Estimates, from a fitted model

# ML-estimated unit-cell parameter c [Å]; ML-estimated volume per atom V₀ [Å³]; ML-estimated heat of formation [eV/atom]
Sr3Fe2WO9 (P6_3/mmc, No. 194): 11.21 12.31 -2.62
ZnO0.9S0.1 (P63mc): 7.10 12.75 -1.74
Ba6Li2Cr2Ru2O17 (P6_3/mmc, No. 194): 17.64 13.92 -2.44
DyCo4As2 (P42/mnm): 4.091 14.07 -0.55
BaSi5 (P-421m): 5.38 21.1 -0.24
BaTmGa4 (P-6m2): 6.11 23.8 -0.58
Mo0.97Mn4.03SiB2 (I4/mcm, No. 140): 9.92 10.59 -0.40
MnS3 (P4/mmm, No. 123): 6.25 19.49 -0.57
SnGe2O6 (P4_2/mnm, No. 136): 5.27 10.14 -1.98
SrNiTe2 (P4/nmm, No. 129): 8.04 26.7 -0.96
Eu2Sn2S2O5 (I4/mmm, No. 139): 11.57 15.83 -2.32
BiKLi6N6 (R-3m, No. 166): 14.75 11.56 -0.30
La3AlNiS7 (P63): 5.81 22.4 -1.93
Gd2LuO2 (I4/mmm, No. 139): 11.64 18.51 -2.55
YbTiAl (P-62m, No. 189): 5.44 21.3 -0.31
TmFe4N8 (I4/mmm, No. 139): 7.26 10.63 -0.22
RbCrSe2 (R-3m): 24.45 24.2 -1.01
Ni2MnIn0.2Fe0.8 (I4/mmm): 7.10 12.50 -0.17
CsSrCrF6 (P-31c, No. 163): 8.75 17.26 -3.45
Nd2Zn0.75Cd0.25Ge2 (P4/mbm, No. 127): 5.35 23.2 -0.79
Nb8.25Ni4.75 (R-3m, No. 166): 9.74 15.31 -0.16
BaInKP2 (I4/mmm, No. 139): 13.96 29.8 -0.80
MnCoReGe (P6_3/mmc, No. 194): 6.01 12.88 -0.16
CeCu1.45Ru0.75Ge2 (I4/mmm, No. 139): 10.32 17.68 -0.59
Li3CrClO4 (P4/nmm, No. 129): 5.69 13.30 -2.05
Hf0.96Sc0.04 (P6_3/mmc, No. 194): 8.53 22.5 -0.06
Ti5CuP2 (P6_3/mmc, No. 194): 5.27 14.78 -0.89
Bi2Se2.78S0.22 (R-3m, No. 166): 38.47 28.2 -0.30
Ge2P3Pd (I-4m2, No. 119): 11.12 18.96 -0.24
CaIr2In7 (I4/mmm, No. 139): 8.06 22.4 -0.35
Sr2S3O8 (R-3m, No. 166): 11.65 14.68 -2.19
MgSn0.97Pb0.03B2O6 (R-3, No. 148): 16.67 9.53 -2.56